Nb6InIr4Pd [P4/mmm, #123] by ML-DFT-r2SCAN => shear modulus G 95 GPa